Surrogate-model predictions

## o-hafnia (space group Pca2_1), Ca-Be pair (Ca_Hf–Be_Hf)
ML-estimated HSE06 results
pair binding energy (positive = bound) for Be_Hf^{0} + Ca_Hf^{2-} → (Be_Hf-Ca_Hf)^{2-}: 1.28 eV